Zr3Ga3GeAsO16 in P-1 was studied in ML-r2SCAN, where its ε(0) equals 18.2.